Surrogate-model predictions

Formula  Symmetry  System  Theory  Migration barrier [eV]
HfO2  Pca21  interstitial boron (B_i) diffusion, polar orthorhombic, 1+ charge state  estimated r2SCAN meta-GGA  1.32